Approximate values from a learned model (not first-principles results).

With ML-r2SCAN+rVV10, we obtain for Cs2CdGeSe4 in C2/c an atomization energy per atom of 3.2 eV atom⁻¹.
Calculations on C2H5Cd2N5O8Ti2 in P-1 with ML-r2SCAN+rVV10 yield a hole DOS mass mdh of 8 m0.